# Properties predicted by machine learning for possibly hypothetical materials (not calculations)

When a (011̄8)-oriented GeTe₃ surface (No. 166) is calculated with ML-r2SCAN, the surface energy is 0.17 J/m².
When a S antisite on the Zn site (SZn) in ordered ZnSe₀.₅S₀.₅ (No. 115) is calculated with ML-HSE06 (remark: further charges may be stable), the transition level above valence band (0/-1) is 1.74 eV.
When Y₂EuTaO₇ (No. 74) is calculated with ML-r2SCAN+U, the electron effective mass is 11.3 electron masses.
We ran ML-r2SCAN on a (213̄0)-oriented Tc₃Ru₂Be₃ surface (No. 193) and found that its work function is 4.63 eV.
When melt-quenched amorphous (SiO₂)₀.₇₆(ZnO)₀.₂₄ is calculated with ML-r2SCAN+rVV10 (remark: a learned potential made the glass), the density is 2.71 g/cm³.
We ran ML-r2SCAN on Co₃AuSi₆ (No. 166) and found that its plasma frequency is 5.21 eV.
When cubic PbS(100) on a tetragonal CaMoO₄(001) substrate is calculated with ML-r2SCAN+rVV10 (remark: this method failed a lab check), the work of separation is 0.44 J/m².
We ran ML-r2SCAN+rVV10 on a neutral Ca-site vacancy (VCa) in Ca₂AgSbS₄ (No. 42) (Ca-rich chemical potentials) and found that its formation energy is 5.97 eV.
When Mo/3C-SiC(001) is calculated with ML-r2SCAN, the interface energy is 2.04 J/m².
When TiO₂(100) [P4₂/mnm] on a trigonal Ta₂C(0001) substrate is calculated with ML-r2SCAN+rVV10 (remark: this method failed a lab check), the work of separation is 2.90 J/m².
We ran ML-r2SCAN+rVV10 with HSE06 band edges on CaZrO₃(001) covered by Ba(110) and found that its electron barrier is 0.71 eV.
When TmPt₃B (No. 99) is calculated with ML-r2SCAN (remark: without LO-TO splitting), the highest zone-center phonon is 613 cm⁻¹.
We ran ML-r2SCAN on a-Zr₆₇Hf₃₃ (remark: a learned potential made the glass) and found that its density is 8.86 g/cm³.
We ran ML-HSE06 on Mn₃ZnIn₂O₈ (No. 14) and found that its electronic permittivity is 4.73.
When an AgNbO₃/NaTaₓSb₁₋ₓO₃ (x = 0.25) heterostructure, (001) orientation, at the in-plane lattice constant of SrSnO₃ is calculated with an ML model of a dielectric-dependent hybrid + SOC (remark: this method failed a lab check), the hole barrier from the first layer into the second is 1.16 eV.
When Si-site As (AsSi) in BaSi₇P₁₀ (No. 1) (growth conditions most conducive to defect formation) is calculated with ML-r2SCAN with HSE06 band edges (remark: further charges may be stable), the formation energy with Fermi level in mid gap is 0.91 eV.
We ran ML-HSE06 on a (101̄2)-oriented Y₂ScN₃ surface (No. 164) (from the bulk band edges) and found that its ionization energy is 3.77 eV.
When LaInO₃(001) covered by Zr(0001) is calculated with ML-r2SCAN+rVV10 with HSE06 band edges, the electron barrier is 0.68 eV.
We ran ML-r2SCAN on a (101̄0)-oriented Ba₂Sr₃Si₇ surface (No. 189) and found that its work function is 2.91 eV.
When Cr₃Ni₃Ba (No. 227) is calculated with ML-r2SCAN (remark: without LO-TO splitting), the highest zone-center phonon is 303 cm⁻¹.
We ran ML-r2SCAN with HSE06 band edges on Sc₂Sb/CdZnTe₂(110) (remark: this method failed a lab check) and found that its electron barrier is 0.29 eV.
When a hexagonal TaB₂(0001)/orthorhombic Sb₂Se₃(100) stack is calculated with ML-r2SCAN+rVV10 with HSE06 band edges (remark: this method failed a lab check), the electron barrier is 0.76 eV.
We ran ML-r2SCAN on dilute-limit In incorporation in zirconium (No. 194) and found that its heat of solution from its element is -0.91 eV.
We ran ML-r2SCAN+rVV10 on cubic RuAl(100) on a cubic Ge(111) substrate (remark: this method failed a lab check) and found that its work of separation is 4.37 J/m².